Values estimated by a neural network for materials that may not exist (not calculations):

With ML-DFT (r2SCAN), we obtain for a crystalline Mo₃AlN₄/a-HfO₂ gate stack (remark: a learned potential made the glass; this method failed a lab check) a WF_eff of 3.79 eV.

Calculations on the (2 0 1) surface of Tm₂Cu₂Hg (space group P4/mbm, No. 127) with ML-DFT (r2SCAN) yield a F adsorption energy (r2SCAN) of -2.88 eV.